Calculated results with some random noise added

{"formula": "β-Ga₂O₃", "case": "(Oᵢ–In_Ga) defect complex", "xc": "approximate HSE06", "remark": "the host may rearrange around In_Ga–O_i(+2)", "transition level above valence band (+2/+1) [eV]": 0.34}